Calculated results with some random noise added

β-Ga2O3 (space group C2/m), C_O substitutional defect adjacent to a single Be atom replacing Ga by approximate HSE06 -> E(+1/-1) − E_VBM 2.96 eV
SiC (space group F-43m), interstitial platinum diffusion, 3C, charge +2 by approximate HSE06 -> activation energy for migration (in all three dimensions) 2.07 eV
GeO2, interstitial Ti atoms [+2], rutile by approximate r2SCAN (remark: At the highest saddle the closed shell isn't the lowest electronic state) -> energy barrier for diffusion (excluding formation) (along [0 0 1]) 1.83 eV
YF3 (space group Pnma), interstitial Sn [0], orthorhombic by approximate HSE06 -> hopping barrier for long-range diffusion (along [0 1 0]) 0.81 eV